## bilayer CaCdP2Te6
ML-r2SCAN+rVV10 results
remark: this method failed a lab check
separation work: 0.264 J m-2

## PrIrI [P-3m1, no. 164]
ML-r2SCAN+rVV10 results
ΔE$_f$: -1.09 eV atom⁻¹

## amorphous 65SiO$_2$·35CaO
ML-hybrid DFT (HSE06) results
remark: a learned potential made the glass
predicted electronic band gap taking tail states into account: 5.52 eV

## SrLa$_6$ThV$_6$N$_{14}$ [R-3, no. 148]
ML-DFT (r2SCAN) results
ΔE$_f$: -1.43 eV atom⁻¹

## Fe2Rh2Ga [R-3m]
ML-DFT (r2SCAN) results
shear modulus G: 79 GPa

## NbZn$_3$/ZnO(0001) Schottky contact
ML-r2SCAN with HSE06 band edges results
remark: this method failed a lab check
barrier height Φ$_{Bn}$: -0.15 eV

## BaSiN2 [P4/nmm], (100) surface, from the bulk band edges
ML-hybrid DFT (HSE06) results
ionization energy: 3.17 eV

## Bi3Ge5BPoO18 [P1]
ML-DFT (r2SCAN) results
ΔE$_f$: -1.66 eV atom⁻¹

## hexagonal zinc thioindate [P6$_3$mc, no. 186]
ML-r2SCAN and r2SCAN+rVV10 results
optical permittivity ε$_{opt}$: 6.87

## NiIrTe$_3$ (20-25) surface [R-3m, no. 166]
ML-RPBE results
DFT-RPBE adsorption energy E$_{ads}$ of H: -0.02 eV

## VTc(100) [Pm-3m]/LiB$_3$O$_5$(100) [Pna2$_1$] junction
ML-r2SCAN+rVV10 results
remark: this method failed a lab check
interface separation energy: 1.44 J m-2

## NaSbO$_3$/CaSnO$_3$ heterojunction, coherently strained to (001)-oriented NdGaO$_3$
an ML model of a dielectric-dependent hybrid + spin-orbit coupling results
remark: this method failed a lab check
conduction band offset E$_c$(CaSnO$_3$) − E$_c$(NaSbO$_3$): 1.86 eV